C₄H₁₄As₂O₁₀Te₂V₂ (P1̄)
functional: ML-r2SCAN+U+rVV10 shifted to the HSE06 gap
Abbe value: 26.3

RbIn₂AlF₆ (P1̄)
functional: ML-r2SCAN shifted to the HSE06 gap
Abbe value: 10.6

Na₂Nb₂As₄P₂O₂₁ (P6₃/m)
functional: ML-r2SCAN shifted to the HSE06 gap
Abbe value: 28.8

RbPdHBr₆ (P1̄)
functional: ML-r2SCAN+rVV10 shifted to the HSE06 gap
Abbe value: 4.80

Li₂PuRhH₈ (P3̄m1)
functional: ML-r2SCAN shifted to the HSE06 gap
Abbe value: 10.1

tantalum dioxychloride (Cmcm)
functional: ML-r2SCAN+rVV10 shifted to the HSE06 gap
Abbe value: 20.3

C₁₁H₁₀F₃IN₂O₃S (P1̄)
functional: ML-r2SCAN+rVV10 shifted to the HSE06 gap
Abbe value: 21.9

Cs₂NbSnTe₂S₄ (C2/m)
functional: ML-r2SCAN+rVV10 shifted to the HSE06 gap
Abbe value: 6.8

C₈H₁₀Cl₂N₆O₃ (P1̄)
functional: ML-r2SCAN+rVV10 shifted to the HSE06 gap
Abbe value: 25.5

K₂Ni₃(PoO₃)₄ (Pnnm)
functional: ML-r2SCAN shifted to the HSE06 gap
Abbe value: 18.3

potassium fluoride (Fm3̄m)
functional: ML-r2SCAN shifted to the HSE06 gap
Abbe value: 95

Rb₂MoF₈ (P1)
functional: ML-r2SCAN shifted to the HSE06 gap
Abbe value: 32.0